Zn2InSn3As3 (F-43m, No. 216) by ML-r2SCAN+rVV10 => ħω_p 2.2 eV